amorphous SiO2–OsZr interface by ML-r²SCAN (remark: a learned potential made the glass; this method failed a lab check) → gate electrode EWF 3.6 eV
amorphous ZrO2–Sb3Au interface by ML-r²SCAN (remark: a learned potential made the glass; this method failed a lab check) → gate electrode EWF 4.6 eV
crystalline Ta3Ni on amorphous Al2O3 with 7 O/nm² between them by ML-r²SCAN (remark: a learned potential made the glass; this method failed a lab check) → gate electrode EWF 4.1 eV
amorphous Al2O3–Tl3Fe interface, interfacial oxygen 4.5 nm⁻² by ML-r²SCAN (remark: a learned potential made the glass; this method failed a lab check) → gate electrode EWF 4.7 eV
amorphous HfO2–MnW interface, interfacial oxygen 7 nm⁻² by ML-r²SCAN (remark: a learned potential made the glass; this method failed a lab check) → gate electrode EWF 4.6 eV
amorphous HfO2–OsGa interface by ML-r²SCAN (remark: a learned potential made the glass; this method failed a lab check) → gate electrode EWF 4.0 eV
largely disordered HfNb on amorphous ZrO2 with 4.5 O/nm² between them by ML-r²SCAN (remark: a learned potential made the glass; this method failed a lab check) → gate electrode EWF 3.6 eV
InZn on amorphous HfO2 by ML-r²SCAN (remark: a learned potential made the glass; this method failed a lab check) → gate electrode EWF 3.9 eV